Machine-learning estimates for known or invented materials (not calculations).

Mn5 Na1 P3 (Pnma, no. 62) was studied in ML-DFT-r2SCAN, where its electron-phonon resistivity at 300 K equals 143 μΩ-cm.

Within ML-r²SCAN+rVV10 with HSE06 band edges, a 3C-Ag (110) contact to orthorhombic Sc2Te3 (001) (remark: this method failed a lab check) is found to have an n-type barrier height of 0.17 eV.